Estimated by a model fitted to DFT

Q: What does ML-estimated r2SCAN+rVV10 give for Pm-3m YPd3(111) on Pm-3m LaPb3(110)?
A: The W$_{sep}$ is 2.16 J/m2.

Task: estimate the ML-estimated r2SCAN+rVV10 result for a film of rhombohedral Bi(01$\bar{1}$2) on hexagonal Hf$_{5}$Si$_{3}$(10$\bar{1}$0).
Answer: W$_{sep}$ 2.41 J/m2

Task: estimate the ML-estimated r2SCAN+rVV10 result for a film of rhombohedral Bi$_{4}$Se$_{3}$(0001) on cubic NbN(100).
Answer: W$_{sep}$ 0.89 J/m2

Q: What does ML-estimated r2SCAN+rVV10 give for a film of cubic LuPd(100) on orthorhombic Ca$_{2}$Sn(100) (remark: this method failed a lab check: work of separation)?
A: The W$_{sep}$ is 1.62 J/m2.

Q: What does ML-estimated r2SCAN+rVV10 give for a film of cubic PtP$_{2}$(100) on orthorhombic AgCuS(010)?
A: The W$_{sep}$ is 1.56 J/m2.

Task: estimate the ML-estimated r2SCAN+rVV10 result for a film of cubic NiSi$_{2}$(110) on rhombohedral LaAlO$_{3}$(10$\bar{1}$4) (remark: this method failed a lab check: work of separation).
Answer: W$_{sep}$ 1.47 J/m2

Q: What does ML-estimated r2SCAN+rVV10 give for a film of hexagonal Pt$_{2}$B(0001) on HfO$_{2}$(210) (Pca2$_{1}$) (remark: this method failed a lab check: work of separation)?
A: The W$_{sep}$ is 1.41 J/m2.

Task: estimate the ML-estimated r2SCAN+rVV10 result for a film of cubic CsPbCl$_{3}$(100) on orthorhombic FeP$_{2}$(101).
Answer: W$_{sep}$ 0.64 J/m2